Estimated by a model fitted to DFT

* wurtzite GaN, nearest-neighbor pair of S replacing a N atom and Mn in place of one Ga atom: ML-estimated HSE06 (remark: shallow levels aren't counted) ε(+2/+1) referenced to the valence band edge 0.26 eV
* β-Si3N4, Sn_Si-H_i complex: ML-predicted HSE06 (remark: shallow levels aren't counted) transition level above valence band (+1/-1) 2.87 eV
* rhombohedral LaAlO3, complex of N at an O site and a Sb_La substitution: surrogate HSE06 (remark: shallow levels aren't counted) ε(+1/-1) above the valence band maximum 3.41 eV
* monoclinic ZrO2 (space group P21/c), C at a site normally held by O and the In_Zr substitutional defect side by side: surrogate HSE06 (remark: shallow levels aren't counted) +1/0 thermodynamic level (from VBM) 3.21 eV